## Ga2Hf2N (space group P1), (011) face
ML-r2SCAN results
Ead of O using r²SCAN: -2.14 eV

## crystalline Hf3WC4 on amorphous Al2O3 with 7 O/nm² between them
ML-r2SCAN results
remark: a learned potential made the glass; this method failed a lab check
effective work function (EWF): 4.21 eV

## MnTi2Se4 (space group C2/m), neutral Mn vacancy, Mn-rich
ML-r2SCAN results
E_f: 0.94 eV

## V2TaTlO8 (space group Pnma), at 300 K
ML-r2SCAN results
lattice contribution to thermal conductivity in the isotopically pure limit: 0.93 W m⁻¹ K⁻¹

## ZrTi3N (space group Cmcm), (010) surface
ML-r2SCAN results
E_vac − EF: 3.47 eV

## InAu2Ru3 (space group P-3m1), neutral indium-site vacancy (V_In), In-rich
ML-r2SCAN results
E_f: 1.79 eV

## In0.4375Ga0.5625As0.9375Sb0.0625/In0.875Ga0.125As0.8125P0.1875 heterostructure, (110) orientation, at the in-plane lattice constant of InAs
ML-HSE06 + spin-orbit coupling results
remark: this method failed a lab check
conduction band discontinuity ΔEc (positive if higher in In0.875Ga0.125As0.8125P0.1875): 0.10 eV

## CoBi3Zr2 (space group R-3m), (10-11) face
ML-r2SCAN results
surface energy per unit area: 0.56 J/m^2

## cubic AcH2(110)/orthorhombic BaZnOS(010) Schottky contact
ML-r2SCAN+rVV10 with HSE06 band edges results
remark: this method failed a lab check
n-type Schottky barrier height: 0.08 eV

## glassy Ta0.6Al0.15Hf0.14Si0.11O1.877N0.232
ML-r2SCAN+rVV10 results
remark: a learned potential made the glass
formation energy per atom: -2.92 eV/atom

## β-Al1.25In0.5Ga0.25O3/β-Al0.5In0.5GaO3 heterostructure, (001) orientation, at the in-plane lattice constant of β-Al0.5Ga1.5O3
an ML model of a dielectric-dependent hybrid + spin-orbit coupling results
remark: this method failed a lab check
conduction band discontinuity ΔEc (positive if higher in β-Al0.5In0.5GaO3): -0.47 eV

## Cr(110) on ZrN(001) (rock salt structure)
ML-r2SCAN+rVV10 results
remark: this method failed a lab check
work of interfacial separation per unit area: 2.76 J/m^2

## Mn2CoSi3W6C3 (space group P-4m2), (100) face
ML-r2SCAN results
surface energy per unit area: 2.42 J/m^2

## SrBaAsSbO6 (space group R3)
ML-r2SCAN results
remark: without LO-TO splitting
highest Γ-point phonon frequency: 709 1/cm

## ZrU3Sb5 (space group Pm-3m)
ML-r2SCAN, quasi-harmonic to first order results
αV/3 at 300 K (r2SCAN): 12.6 ppm/K

## MgHgGe2As4 (space group I-4)
ML-r2SCAN+rVV10 results
bulk modulus B: 63 GPa

## Os on ZnSe(110)
ML-r2SCAN results
interfacial energy γ: 2.41 J/m^2

## ZnSe (space group R3m), (11-20) face
ML-r2SCAN+D4 results
ionization energy: 6.01 eV

## CdZn3Si4As8 (space group P-4)
ML-PBEsol results
bulk modulus B: 74 GPa

## AgPuAs2O8 (space group P-1)
ML-HSE06 results
estimated bandgap: 1.90 eV

## NiCsCl3 (space group P6_3/mmc)
ML-r2SCAN+U+rVV10 results
CBM effective mass: 12.5 m_e

## melt-quenched amorphous silicon-boron-nitrogen-sulfur (20 at.% Si, 30 at.% B, 28 at.% N and 22 at.% S, mass density 2.586 g cm⁻³)
ML-r2SCAN+rVV10 results
remark: a learned potential made the glass
formation energy per atom: -0.58 eV/atom

## film of BeAu on β-Ga2O3(-201)
ML-r2SCAN with HSE06 band edges results
remark: this method failed a lab check
n-type Schottky barrier height: -0.17 eV

## MnPuKO6 (space group P2_13)
ML-r2SCAN results
hole mass: 7.6 m_e

## NiMgRb2F6 (space group Fm-3m)
ML-r2SCAN+U results
hole mass: 13.1 m_e

## Ag6IrSe4S (space group P-42m)
ML-HSE06 results
estimated bandgap: 0.00 eV

## Ac2Sb4O9 (space group P6_3cm), (11-20) face
ML-r2SCAN results
ionization energy: 5.42 eV

## amorphous Si52Al27Mg21 oxide
ML-HSE06 results
remark: a learned potential made the glass
estimated gap with tail states: 5.52 eV

## amorphous Si63Co37 oxynitride with 53% N
ML-r2SCAN with HSE06's shift results
remark: a learned potential made the glass; this method failed a lab check
estimated optical band gap Eg from the Tauc plot: 3.69 eV

## amorphous C95Ge5 oxide
ML-r2SCAN+rVV10 results
remark: a learned potential made the glass
density: 2.87 g cm⁻³

## Mg3Ba/Al2O3 interface
ML-r2SCAN results
remark: a learned potential made the glass
unrelaxed W_sep: 1.73 J/m^2

## GaTeBr (space group Pnnm), at 300 K
ML-r2SCAN+rVV10 results
lattice contribution to thermal conductivity in the isotopically pure limit: 1.75 W m⁻¹ K⁻¹